{"formula": "AgNbO₃–PbZr₀.₂₅Ti₀.₇₅O₃ heterointerface grown on PbSnO₃(001)", "xc": "an ML model of a dielectric-dependent hybrid + SOC", "remark": "this method failed a lab check", "VBM of AgNbO₃ relative to PbZr₀.₂₅Ti₀.₇₅O₃ [eV]": -0.12}
{"formula": "β-Al₀.₂₅In₀.₂₅Ga₁.₅O₃–β-Al₀.₅Ga₁.₅O₃ heterointerface grown on β-Al₀.₂₅Ga₁.₇₅O₃(010)", "xc": "an ML model of a dielectric-dependent hybrid + SOC", "remark": "this method failed a lab check", "VBM of β-Al₀.₂₅In₀.₂₅Ga₁.₅O₃ relative to β-Al₀.₅Ga₁.₅O₃ [eV]": -0.04}
{"formula": "β-AlIn₀.₂₅Ga₀.₇₅O₃–β-Al₁.₂₅In₀.₂₅Ga₀.₅O₃ heterointerface grown on β-Al₁.₂₅In₀.₅Ga₀.₂₅O₃(2̄01)", "xc": "an ML model of a dielectric-dependent hybrid + SOC", "remark": "this method failed a lab check", "VBM of β-AlIn₀.₂₅Ga₀.₇₅O₃ relative to β-Al₁.₂₅In₀.₂₅Ga₀.₅O₃ [eV]": 0.08}
{"formula": "AgNbO3/LaAl0.5Lu0.5O3 on Ba0.5Ca0.5Hf0.75Ge0.25O3(001)", "xc": "an ML model of a dielectric-dependent hybrid + SOC", "remark": "this method failed a lab check", "VBM of AgNbO₃ relative to LaAl₀.₅Lu₀.₅O₃ [eV]": 0.57}
{"formula": "Ba₀.₅Pb₀.₅Hf₀.₂₅Sn₀.₇₅O₃–Sr₀.₅Pb₀.₅HfO₃ heterointerface grown on LaInO₃(001)", "xc": "an ML model of a dielectric-dependent hybrid + SOC", "remark": "this method failed a lab check", "VBM of Ba₀.₅Pb₀.₅Hf₀.₂₅Sn₀.₇₅O₃ relative to Sr₀.₅Pb₀.₅HfO₃ [eV]": -0.68}
{"formula": "β-Al₁.₅Ga₀.₅O₃–β-AlGaO₃ heterointerface grown on β-Ga₂O₃(2̄01)", "xc": "an ML model of a dielectric-dependent hybrid + SOC", "remark": "this method failed a lab check", "VBM of β-Al₁.₅Ga₀.₅O₃ relative to β-AlGaO₃ [eV]": -0.18}
{"formula": "Sr₀.₅Ca₀.₅SnO₃–PbSnO₃ heterointerface grown on LaInO₃(001)", "xc": "an ML model of a dielectric-dependent hybrid + SOC", "remark": "this method failed a lab check", "VBM of Sr₀.₅Ca₀.₅SnO₃ relative to PbSnO₃ [eV]": -1.09}
{"formula": "Ba₀.₅Sr₀.₅TiO₃–SrSnO₃ heterointerface grown on PrScO₃(001)", "xc": "an ML model of a dielectric-dependent hybrid + SOC", "remark": "this method failed a lab check", "VBM of Ba₀.₅Sr₀.₅TiO₃ relative to SrSnO₃ [eV]": 1.04}
{"formula": "β-AlIn0.25Ga0.75O3/β-In0.25Ga1.75O3 on β-Al0.75In0.5Ga0.75O3(−201)", "xc": "an ML model of a dielectric-dependent hybrid + SOC", "remark": "this method failed a lab check", "VBM of β-AlIn₀.₂₅Ga₀.₇₅O₃ relative to β-In₀.₂₅Ga₁.₇₅O₃ [eV]": -0.16}
{"formula": "LaScO3/YLuO3 on PbHf0.25Sn0.75O3(001)", "xc": "an ML model of a dielectric-dependent hybrid + SOC", "remark": "this method failed a lab check", "VBM of LaScO₃ relative to YLuO₃ [eV]": -0.37}
{"formula": "LaSc₀.₅In₀.₅O₃–KNbO₃ heterointerface grown on LaScO₃(001)", "xc": "an ML model of a dielectric-dependent hybrid + SOC", "remark": "this method failed a lab check", "VBM of LaSc₀.₅In₀.₅O₃ relative to KNbO₃ [eV]": -0.27}
{"formula": "AgTaO₃–KTaO₃ heterointerface grown on SrSnO₃(001)", "xc": "an ML model of a dielectric-dependent hybrid + SOC", "remark": "this method failed a lab check", "VBM of AgTaO₃ relative to KTaO₃ [eV]": 0.53}
{"formula": "NaTa₀.₇₅Nb₀.₂₅O₃–Ba₀.₅Ca₀.₅Sn₀.₇₅Ge₀.₂₅O₃ heterointerface grown on AgNbO₃(001)", "xc": "an ML model of a dielectric-dependent hybrid + SOC", "remark": "this method failed a lab check", "VBM of NaTa₀.₇₅Nb₀.₂₅O₃ relative to Ba₀.₅Ca₀.₅Sn₀.₇₅Ge₀.₂₅O₃ [eV]": 0.30}
{"formula": "K₀.₅Na₀.₅Ta₀.₇₅Nb₀.₂₅O₃–AgTaO₃ heterointerface grown on BaTiO₃(001)", "xc": "an ML model of a dielectric-dependent hybrid + SOC", "remark": "this method failed a lab check", "VBM of K₀.₅Na₀.₅Ta₀.₇₅Nb₀.₂₅O₃ relative to AgTaO₃ [eV]": -0.56}
{"formula": "β-Al₀.₂₅In₀.₂₅Ga₁.₅O₃–β-Al₀.₇₅In₀.₅Ga₀.₇₅O₃ heterointerface grown on β-AlIn₀.₂₅Ga₀.₇₅O₃(2̄01)", "xc": "an ML model of a dielectric-dependent hybrid + SOC", "remark": "this method failed a lab check", "VBM of β-Al₀.₂₅In₀.₂₅Ga₁.₅O₃ relative to β-Al₀.₇₅In₀.₅Ga₀.₇₅O₃ [eV]": -0.19}
{"formula": "β-In0.5Ga1.5O3/β-Ga2O3 on β-AlIn0.25Ga0.75O3(−201)", "xc": "an ML model of a dielectric-dependent hybrid + SOC", "remark": "this method failed a lab check", "VBM of β-In₀.₅Ga₁.₅O₃ relative to β-Ga₂O₃ [eV]": 0.34}
{"formula": "β-Al₀.₇₅In₀.₂₅GaO₃–β-Al₀.₅In₀.₂₅Ga₁.₂₅O₃ heterointerface grown on β-Al₀.₂₅Ga₁.₇₅O₃(010)", "xc": "an ML model of a dielectric-dependent hybrid + SOC", "remark": "this method failed a lab check", "VBM of β-Al₀.₇₅In₀.₂₅GaO₃ relative to β-Al₀.₅In₀.₂₅Ga₁.₂₅O₃ [eV]": -0.08}
{"formula": "Na₀.₅Ag₀.₅NbO₃–SrSn₀.₅Ge₀.₅O₃ heterointerface grown on KTaO₃(001)", "xc": "an ML model of a dielectric-dependent hybrid + SOC", "remark": "this method failed a lab check", "VBM of Na₀.₅Ag₀.₅NbO₃ relative to SrSn₀.₅Ge₀.₅O₃ [eV]": 0.87}
{"formula": "KTaO₃–Sr₀.₅Pb₀.₅SnO₃ heterointerface grown on NdScO₃(001)", "xc": "an ML model of a dielectric-dependent hybrid + SOC", "remark": "this method failed a lab check", "VBM of KTaO₃ relative to Sr₀.₅Pb₀.₅SnO₃ [eV]": -0.56}
{"formula": "KNbO₃–CaSn₀.₅Ge₀.₅O₃ heterointerface grown on BaTiO₃(001)", "xc": "an ML model of a dielectric-dependent hybrid + SOC", "remark": "this method failed a lab check", "VBM of KNbO₃ relative to CaSn₀.₅Ge₀.₅O₃ [eV]": 0.51}
{"formula": "LaScO₃–Ba₀.₅Sr₀.₅Hf₀.₂₅Ti₀.₇₅O₃ heterointerface grown on BaTiO₃(001)", "xc": "an ML model of a dielectric-dependent hybrid + SOC", "remark": "this method failed a lab check", "VBM of LaScO₃ relative to Ba₀.₅Sr₀.₅Hf₀.₂₅Ti₀.₇₅O₃ [eV]": -0.09}
{"formula": "Sr₀.₅Ca₀.₅SnO₃–AgNbO₃ heterointerface grown on NaSbO₃(001)", "xc": "an ML model of a dielectric-dependent hybrid + SOC", "remark": "this method failed a lab check", "VBM of Sr₀.₅Ca₀.₅SnO₃ relative to AgNbO₃ [eV]": -1.69}
{"formula": "SrSnO₃–Ba₀.₅Pb₀.₅ZrO₃ heterointerface grown on Ba₀.₅Sr₀.₅HfO₃(001)", "xc": "an ML model of a dielectric-dependent hybrid + SOC", "remark": "this method failed a lab check", "VBM of SrSnO₃ relative to Ba₀.₅Pb₀.₅ZrO₃ [eV]": -1.09}
{"formula": "β-Al0.75In0.25GaO3/β-Al1.5Ga0.5O3 on β-Ga2O3(010)", "xc": "an ML model of a dielectric-dependent hybrid + SOC", "remark": "this method failed a lab check", "VBM of β-Al₀.₇₅In₀.₂₅GaO₃ relative to β-Al₁.₅Ga₀.₅O₃ [eV]": 0.15}